ML-r2SCAN+rVV10 predicts that Cu3Au(111)/valentinite-type Sb2O3(100) (remark: this method failed a lab check) has a work of separation of 0.5 J m⁻².
ML-r2SCAN+rVV10 predicts that Ga(010)/O-terminated delafossite-type PtCoO2(01−11) (remark: this method failed a lab check) has a work of separation of 2.2 J m⁻².
ML-r2SCAN+rVV10 predicts that CoAl(110)/O-terminated delafossite-type PtCoO2(01−11) (remark: this method failed a lab check) has a work of separation of 2.9 J m⁻².
ML-r2SCAN+rVV10 predicts that Ir(111)/sinoite-type Si2N2O(110) (remark: this method failed a lab check) has a work of separation of 2.0 J m⁻².
ML-r2SCAN+rVV10 predicts that Os(0001)/rutile-type SnO2(100) (remark: this method failed a lab check) has a work of separation of 2.2 J m⁻².
ML-r2SCAN+rVV10 predicts that Pd(001) on HfN(001) (rock salt structure) (remark: this method failed a lab check) has a work of separation of 4.1 J m⁻².
ML-r2SCAN+rVV10 gives Rh(111)/molybdenum disilicide-type MoSi2(110) (remark: this method failed a lab check) a work of separation of 5.1 J m⁻².
ML-r2SCAN+rVV10 gives Ni(111)/sinoite-type Si2N2O(110) (remark: this method failed a lab check) a work of separation of 2.1 J m⁻².
ML-r2SCAN+rVV10 predicts that Sn(100)/β-YF3-type YF3(010) (remark: this method failed a lab check) has a work of separation of 0.3 J m⁻².
ML-r2SCAN+rVV10 predicts that Co(0001)/tungsten carbide-type MoC(10−11) (remark: this method failed a lab check) has a work of separation of 3.9 J m⁻².
ML-r2SCAN+rVV10 gives Fe(110)/HfO2(110) (polar orthorhombic hafnia type) (remark: this method failed a lab check) a work of separation of 2.0 J m⁻².
ML-r2SCAN+rVV10 predicts that Cd(0001)/TiAl-terminated antiperovskite-type Ti3AlC(111) (remark: this method failed a lab check) has a work of separation of 2.4 J m⁻².